YS on GaP(001) / ML-r2SCAN / interface energy: 0.27 J/m²
film of TiTe on GaSb(001) / ML-r2SCAN / interface energy: 0.37 J/m²
film of NiP on Ga2AsSb(001) / ML-r2SCAN / interface energy: 0.97 J/m²
Pd2Ga on GaAs(110) / ML-r2SCAN / interface energy: 0.90 J/m²
film of Pd3Sn on CdS(0001) / ML-r2SCAN / interface energy: 0.82 J/m²
film of Ag3Sn on GaAs(001) / ML-r2SCAN / interface energy: 0.70 J/m²
AuZn on SiGe(001) / ML-r2SCAN / interface energy: 0.74 J/m²
film of HfSi on α-Ga2O3(0001) / ML-r2SCAN / interface energy: -2.88 J/m²
film of RhAs on O-terminated diamond(001) / ML-r2SCAN / interface energy: -0.78 J/m²
film of NbAl3 on c-BN(110) / ML-r2SCAN / interface energy: 3.58 J/m²
TiAl3 on CdS(10-10) / ML-r2SCAN / interface energy: 0.58 J/m²
film of TaS2 on ZnSe(110) / ML-r2SCAN / interface energy: 0.58 J/m²
film of Sc3RuC4 on ZnS(001) / ML-r2SCAN / interface energy: -0.90 J/m²
film of NbCr2 on β-Ga2O3(100) / ML-r2SCAN / interface energy: -0.61 J/m²
film of Yb3Ge5 on AlN(000-1) / ML-r2SCAN / interface energy: 1.93 J/m²
film of YTe on H-terminated diamond(111) / ML-r2SCAN / interface energy: -0.74 J/m²
film of Pd3Sn on AlGaN2(0001) / ML-r2SCAN / interface energy: 1.50 J/m²
film of TaRu on Ga2AsSb(001) / ML-r2SCAN / interface energy: 0.48 J/m²
film of CuAl on Ga2AsSb(001) / ML-r2SCAN / interface energy: 0.95 J/m²
film of Ta3B4 on Ge(111) / ML-r2SCAN / interface energy: 1.69 J/m²
MoP on ZnTe(001) / ML-r2SCAN / interface energy: 1.44 J/m²
Ni2Ga3 on ZnS(001) / ML-r2SCAN / interface energy: 1.16 J/m²
ScP on AlGaAs2(001) / ML-r2SCAN / interface energy: 0.68 J/m²
film of HfN on β-Ga2O3(-201) / ML-r2SCAN / interface energy: -2.16 J/m²
Sc3RuC4 on Ge(001) / ML-r2SCAN / interface energy: 0.02 J/m²
film of Nb3Pt on Ge(110) / ML-r2SCAN / interface energy: 0.67 J/m²
film of TiPdGe on AlP(001) / ML-r2SCAN / interface energy: 0.80 J/m²
film of Nb5Si3 on 4H-SiC(000-1) / ML-r2SCAN / interface energy: 2.45 J/m²
film of TaRh3 on InGaP2(001) / ML-r2SCAN / interface energy: 0.14 J/m²
film of EuSi2 on Ga2AsP(110) / ML-r2SCAN / interface energy: -0.06 J/m²
Mo3Si on Ge(110) / ML-r2SCAN / interface energy: 1.46 J/m²
SrVO3 on ZnO(10-10) / ML-r2SCAN / interface energy: 0.38 J/m²